crystal; space group; case; theory; remark; result
CrTiTeO6; P42nm; -; ML-HSE06; -; high-frequency relative permittivity 5.16
CuAl2/c-BN(110) interface; -; -; ML-r2SCAN with HSE06 band edges; this method failed a lab check; n-SBH 2.60 eV
hexagonal MoSe2(0001) grown on tetragonal AlGaAs2(001) [zincblende (100)]; -; -; ML-r2SCAN+rVV10 with HSE06 band edges; -; valence-band offset (MoSe2 minus AlGaAs2) -0.56 eV
Sr3AlCoTeP4; No. 29; Sr_Al defect; ML-HSE06; further charges may be stable; (+/0) CTL above the VBM 0.22 eV
BaMnSbF; P4/nmm; (101) surface; ML-r²SCAN; -; E_surf 0.67 J m⁻²
rubidium niobate; No. 221; neutral V_O defect, O-rich chemical potentials; ML-r²SCAN; -; E_form 4.76 eV
YLuAlBO6; No. 15; -; ML-r2SCAN+rVV10; -; B0 192 GPa
TaMoMn4; No. 216; -; ML-r²SCAN; -; estimated energy band gap 0.00 eV
R-3c Al2O3(0001) on Fm-3m PbS(100); -; -; ML-r2SCAN+rVV10 with HSE06 band edges; -; valence-band offset (Al2O3 minus PbS) -3.18 eV
C20H14CuO10; P-1; -; ML-r²SCAN; -; static εr 4.49
a-SiYSrOxNy (Si:Y:Sr = 68:17:15, O:N = 88:12); -; -; ML-r²SCAN; a learned potential made the glass; form. energy -2.89 eV/atom
Sr3ZnON2; No. 123; -; ML-r²SCAN; -; mh* 0.96 mₑ
1L SnS2 on an Al(111) electrode; -; -; ML-r2SCAN+rVV10; -; unrelaxed interfacial cleavage energy 6.66 J m⁻²
Sr2Sn3O8; C2/m; (100) surface; ML-r²SCAN; -; E_surf 0.82 J m⁻²
C7H12ClNO3S; P-1; -; ML-r2SCAN+rVV10; -; average electron effective mass 6.7 mₑ
β-Al0.75In0.5Ga0.75O3/β-Ga2O3 interface on β-Al1.5Ga0.5O3(−201); -; -; an ML model of a dielectric-dependent hybrid+SOC; this method failed a lab check; valence-band offset (β-Al0.75In0.5Ga0.75O3 minus β-Ga2O3) 0.37 eV
RbBeCl3; No. 221; -; ML-r2SCAN+U and HSE06; -; high-frequency relative permittivity 2.64
a-Nb0.72Ti0.28O2.36; -; -; ML-r2SCAN+rVV10; a learned potential made the glass; energy of formation from the elements -2.96 eV/atom
a-N5Ti95 (mass density 2.399 g cm⁻³); -; -; ML-r2SCAN+rVV10; a learned potential made the glass; Young's modulus E 109 GPa
bcc Mo(110) deposited on cubic AlP(110); -; -; ML-r2SCAN+rVV10 with HSE06 band edges; this method failed a lab check; n-SBH 0.46 eV
CaAc2V2Ag2GeO12; No. 10; -; ML-r²SCAN; -; high-frequency relative permittivity 4.29
crystalline Mo3Ni on amorphous HfO2 with 7 O/nm² between them; -; -; ML-r²SCAN; a learned potential made the glass; work of separation with slabs frozen at the interface geometry 2.53 J m⁻²
Cs2YReN4; No. 11; -; ML-r²SCAN; -; high-frequency relative permittivity 4.53
ZrPt3/InAlAs2(001) interface; -; -; ML-r²SCAN; -; interface energy E_int 0.88 J m⁻²